Estimated by a model fitted to DFT

SiC, interstitially diffusing Zn [0], 3C by ML-estimated HSE06 -> migration energy 1.6 eV
ZnO [P63mc], arsenic hopping via vacancies, wurtzite, on O's site, paired with a vacancy of O, charge +1 by ML-r2SCAN -> rate-limiting migration barrier 1.84 eV
zinc-blende ZnS, Lu(Zn) diffusing via V(Zn) with charge -1 by ML-estimated r2SCAN -> long-range migration barrier 1.59 eV
ZnTe [F-43m], Ta on interstitial sites in charge state +2, zinc-blende by ML-predicted r2SCAN -> migration barrier 1.49 eV
CdTe [F-43m], N_Te-V_Te pair [-1], zinc-blende by estimated HSE06 -> diffusion barrier 1.91 eV
CaF2 [Fm-3m], interstitial In [+3], fluorite-type by ML-estimated HSE06 -> migration barrier 2.28 eV
rutile GeO2 [P42/mnm], vanadium diffusing interstitially, 3+ charge state by estimated DFT-HSE06 -> migration barrier 1.05 eV